Estimates, from a fitted model

ML-estimated elastic stiffness constant C12 [GPa]:
Ru<sub>0.03</sub>Mn<sub>0.97</sub>B<sub>2</sub>, 122
Al0.6In0.4, 47.7
Sc2Si2Rh, 91
Ti<sub>0.19</sub>V<sub>0.81</sub>, 119
Eu<sub>0.8</sub>Tm<sub>0.2</sub>, 13.4
strontium bromate, 22.7
Co0.7Mn0.3 (Fm-3m), 147
LaCu, 39.4
Nb<sub>0.91</sub>Mo<sub>0.09</sub> (Im-3m), 133
Ag0.99Au0.01, 92
MgScGa, 28.1
NiFe<sub>1.64</sub>Ga<sub>0.36</sub>O<sub>4</sub>, 145
In5Ag3WS12, 41.2
LuSi<sub>2</sub>Ni<sub>2</sub>C, 121
Hf<sub>0.6</sub>Y<sub>0.4</sub>O<sub>1.9</sub>, 103
Cs<sub>3</sub>Eu<sub>2</sub>F<sub>7</sub>, 18.8
B<sub>2</sub>CoMo<sub>5</sub>, 183
NaRhF4, 40.4
Fe<sub>0.76</sub>Ir<sub>1.24</sub> (Pm-3m), 185
HoNi1.8W0.2B2C, 155
Ti<sub>0.7</sub>Ni<sub>1.3</sub>, 137
Cr0.01Pt0.99, 245
NbVS, 116
RbCa<sub>0.91</sub>Tm<sub>0.09</sub>Br<sub>3</sub>, 9.3
Al0.8544N0.0356B2, 84
Mn<sub>3</sub>Ga<sub>2</sub>(PbO<sub>4</sub>)<sub>3</sub>, 59
Ti<sub>0.58</sub>Fe<sub>1.42</sub>, 108
CrCoPd, 131
Ni<sub>0.1</sub>Au<sub>0.9</sub>, 146
LuPSe<sub>4</sub>, 16.3
PbCo<sub>0.22</sub>Nb<sub>0.78</sub>O<sub>3</sub>, 77
Sc<sub>2</sub>SeO<sub>2</sub>, 93